Surrogate-model predictions for real and hypothetical materials.

Compound, Space group, Theory, Zero point energy [meV/atom]
cesium magnesium phosphate (CsMgPO4), "P21/c, #14", ML-r2SCAN meta-GGA, 81
ZnSb4S7, P-3m1, ML-r²SCAN+rVV10, 29.1
Ga2Ti2O5Te2, I4/mmm, ML-r²SCAN+rVV10, 56.4
NaInCr2O8, "C2/m, #12", ML-r2SCAN meta-GGA, 73.9